Estimates, from a fitted model

# ML-estimated ΔH_f [eV per atom]; ML-estimated atomic volume [Å³]
Nb₄Te₁₀ (niobium telluride) is -0.45 26.9
Cu₃Tl₉Se₁₁P₄ is -0.28 26.2
Co₄O₈Si is -1.64 9.78
Li₁₅Ge₄ (lithium germanide) is -0.34 15.98
Pd₂PHO₅ is -1.47 12.24
Cs₄VFe₂O₂F₁₁ is -2.79 18.34
CsCe₃Ag₇Se₆S₄ is -1.05 24.5
Na7MnC4 is 0.16 19.62